B4Ti3W [Pm], Ti_W–W_Ti double antisite, charge: 0 by ML-r2SCAN => antisite pair formation energy (nearby sites) 0.02 eV
a-B31.6Y11.7O40.3N16.4 by ML-r2SCAN with HSE06's shift (remark: a learned potential made the glass; this method failed a lab check) => predicted E_Tauc 4.88 eV